# Predictions of a model fitted to DFT for possibly hypothetical materials (not calculations)

ML-r2SCAN meta-GGA predicts that the (114) face of Sm2Co5Cu9 in #139 has a surface energy γ of 1.72 J/m².
ML-r2SCAN meta-GGA gives Mn10Zn2Cd5Ag in #189 a predicted band gap of 0.00 eV.
ML-r2SCAN+rVV10 predicts that Ge23.5Hf9La6.6O32.9N28 glass (remark: a learned potential made the glass) has a density ρ of 6.30 g/cm3.
ML-r2SCAN meta-GGA gives Pd6Cu3Ag2 in R-3m a predicted band gap of 0.00 eV.
ML-DD-RSH-CAM gives interstitial O in MgInGaO4 in R3m (remark: further charges may be stable) a charge-state transition level (0/+) referenced to the VBM of 2.30 eV.
ML-HSE06 hybrid DFT predicts that ErCo(TeO3)2Cl in #14 (remark: 4f levels left out) has a predicted band gap of 4.29 eV.
ML-r2SCAN meta-GGA gives Nb5Ge3 in I4/mcm (remark: without LO-TO splitting) a top zone-centre optical mode of 320 cm-1.
ML-r2SCAN+rVV10 with HSE06 band edges predicts that I4_1/a HfGeO4(001) grown on Pnnm FeAs2(010) has a valence band discontinuity ΔE_v (positive if higher in the film) of -3.21 eV.